Surrogate-model predictions

ML-DFT-r2SCAN run on SrCa3Y2ScZn11 [P4/m] finished: estimated band gap Eg = 0.0 eV
ML-DFT-r2SCAN run on Cu5Te2 [C2/m] finished: estimated band gap Eg = 0.0 eV
ML-r2SCAN+rVV10 run on Hg2Ru2PtPb14 [P1] finished: estimated band gap Eg = 0.0 eV
ML-r2SCAN+rVV10 run on Zn8SnS8Cl4 [P-42m] finished: estimated band gap Eg = 2.0 eV
ML-r2SCAN+rVV10 run on Ca6Se5S [P63mc] finished: estimated band gap Eg = 2.6 eV
ML-DFT-r2SCAN run on LiNbS2 [R3] finished: estimated band gap Eg = 0.9 eV
ML-DFT-r2SCAN run on SnAs2O4 [P21/c] finished: estimated band gap Eg = 2.9 eV
ML-DFT-r2SCAN run on Cs2Sc9Te12 [P-31m] finished: estimated band gap Eg = 0.0 eV
ML-DFT-PBEsol run on Ca2Ti3Al2Sn13Pt6 [Fm-3m] finished: estimated band gap Eg = 0.0 eV
ML-DFT-r2SCAN run on LaNiMn3 [Pnma] finished: estimated band gap Eg = 0.0 eV
ML-DFT-r2SCAN run on Co5Ni [Fm-3m] finished: estimated band gap Eg = 0.0 eV
ML-DFT-r2SCAN run on La5Ra2As [R-3m] finished: estimated band gap Eg = 0.0 eV